Formula; Functional; Valence band lineup (ZrO2 measured from NaHF2) [eV]
ZrO2(11-1) (P2_1/c)/NaHF2(01-12) (R-3m) interface; ML-r²SCAN+rVV10 with HSE06 band edges; 3.31